crystal & symmetry & case & functional & remark & result \\
\hline
In0.5Al0.0625Ga0.4375As/InAlAs (In fraction 0.25) heterojunction, (001) orientation, at the in-plane lattice constant of In0.625Al0.375As & - & - & ML-HSE06+SOC & this method failed a lab check & CBM of In0.25Al0.75As relative to In0.5Al0.0625Ga0.4375As 0.8 eV \\
(0001) rhombohedral K2Zn(SO4)2 surface & R-3m & - & ML-r2SCAN & - & ionisation energy 5.2 eV \\
Rh5Au3Te & P4/nmm & - & ML-r2SCAN & - & E_f 0.0 eV atom⁻¹ \\
cubic Cs2GeF6 (111) on a hexagonal Sc2O2S (0001) substrate & - & - & ML-r2SCAN+rVV10 with HSE06 band edges & - & VBM of Cs2GeF6 relative to Sc2O2S -4.8 eV \\
glassy Mg–Ge–As–S (11 at.% Mg, 19 at.% Ge, 42 at.% As and 28 at.% S) & - & - & ML-r2SCAN+D3 & a learned potential made the glass & form. energy -0.3 eV atom⁻¹ \\
orthorhombic Ba3TaP4 & Pnma & - & ML-r2SCAN+rVV10 & - & plasma energy ħω_p 1.4 eV \\
amorphous SiO2/HfO2 with a mixed-oxide dipole layer (50% Nb, 50% Tl, 3.6×10¹⁴ cations/cm²) & - & - & ML-r2SCAN & a learned potential made the glass; this method failed a lab check; the HfO2 is largely crystalline & threshold voltage shift -0.64 V \\
KTlAgF6 & Pc & (101) surface, from the bulk band edges & ML-HSE06 & - & ionisation energy 8.8 eV \\
monoclinic Mg2Si3Ru2O12 & Pc & T/K = 300 & ML-r2SCAN & - & lattice thermal conductivity without isotope scattering 7 W/(m K) \\
orthorhombic RbErZnSe3 & Cmcm & point defect Mg_Er & an ML model of the study of a defect (r2SCAN+rVV10, against HSE06's band edges, with one trapped carrier's self-interaction removed) & further charges may be stable & defect formation energy at mid-gap under the most favorable growth conditions -0.2 eV \\
triclinic Lu2MgTiNiSeO11 & P-1 & - & ML-r2SCAN+U & - & compression modulus 165 GPa \\
a-SiO2/(U,Ce)Ox/a-HfO2 (U:Ce = 75:25 in the interlayer) & - & - & ML-r2SCAN & a learned potential made the glass; this method failed a lab check; the HfO2 is largely crystalline & threshold voltage shift -0.34 V \\
(1 1 0) tetragonal Be2ZnGa surface & P4/mmm & - & ML-RPBE & - & DFT-RPBE adsorption energy E_ads of O -1.3 eV \\
NiMnTeO6 & P312 & - & ML-HSE06 & - & ε_inf 5.5 \\
In & I4/mmm & dilute Cu solute & ML-r2SCAN & - & impurity solution energy relative to its pure element 0.8 eV \\
orthorhombic In7Hf18N12 & Pmma & - & ML-PBEsol & - & compression modulus 165 GPa \\